Crystal, Space group, Theory, Predicted band gap [eV]
gallium copper oxide (GaCu₁₃O₁₀), "R3̄m, No. 166", ML-DFT (r2SCAN), 0.59
LuPt₂Cu₃ intermetallic, "P6/mmm, No. 191", ML-DFT (r2SCAN), 0.00
Y₂TeO₆, "P2₁2₁2₁, No. 19", ML-DFT (r2SCAN), 4.04
Ti₃Mg₂ intermetallic, "P4/mbm, No. 127", ML-DFT (r2SCAN), 0.00